{"formula": "a-Ga–Sn–Zr–O (19.8 at.% Ga, 11 at.% Sn, 5.9 at.% Zr and 63.4 at.% O)", "xc": "ML-DFT (r2SCAN)", "remark": "a learned potential made the glass", "static dielectric constant ε0": 14.1}
{"formula": "amorphous Ge5Se66S29", "xc": "ML-DFT (r2SCAN)", "remark": "a learned potential made the glass", "static dielectric constant ε0": 6.70}